# Properties predicted by machine learning for real and hypothetical materials (not simulated directly)

| Compound | Symmetry | System | Theory | Remark | Result |
|---|---|---|---|---|---|
| CuMnSbO6 | C2/c, monoclinic | - | ML-r2SCAN+U | - | formation energy per atom -1.35 eV atom⁻¹ |
| In2GaSi3P3S3 | P2/c | - | ML-r2SCAN+rVV10 | - | formation energy per atom -0.43 eV atom⁻¹ |
| Al0.94Sc0.06OxNy glass (N/(N+O) = 0.5) | - | - | ML-r2SCAN | a learned potential made the glass | dielectric constant κ (static) 10.1 |
| NbS3 in bilayer form | - | - | ML-r2SCAN+rVV10 | this method failed a lab check | separation energy per unit area 0.337 J/m2 |
| Cd0.75Mg0.25S0.4375Se0.5625/InP heterojunction grown on InP(001) | - | - | ML-HSE06 + SOC | this method failed a lab check | conduction band step from Cd0.75Mg0.25S0.4375Se0.5625 to InP 0.04 eV |
| HgCdO2(100) grown on CaAl4Te7(100) [C2/c] | - | - | ML-r2SCAN+rVV10 with HSE06 band edges | - | valence band step from CaAl4Te7 to HgCdO2 -1.35 eV |
| HfN(100) contact to single-layer InSe | - | - | ML-r2SCAN+rVV10 | - | work per unit area to rigidly separate the interface 2.21 J/m2 |
| Ca-Hf-Ga compound Ca2Hf3Ga3 | I-4, tetragonal | neutral Ga monovacancy, Ga-rich chemical potentials | ML-r2SCAN | - | energy of formation 2.58 eV |